Estimated by a model fitted to DFT

α-aluminum(III) oxide in R-3c, #167, Li_Al-F_i pair; surrogate HSE06 (remark: shallow levels aren't counted); (0/+1) CTL above the VBM: 0.72 eV
monoclinic hafnium(IV) oxide, Cu_Hf-N_i pair; estimated HSE06 (remark: shallow levels aren't counted); (-6/-4) CTL above the VBM: 4.29 eV
hafnium zirconate in Pc, #7, Na_Hf-Cu_i pair, an ordered alloy; ML-estimated HSE06 (remark: shallow levels aren't counted); (+1/+2) CTL above the VBM: 0.83 eV
monoclinic zirconium(IV) oxide, Hf_Zr-N_i pair; ML-HSE06 (remark: shallow levels aren't counted); (-2/-1) CTL above the VBM: 3.56 eV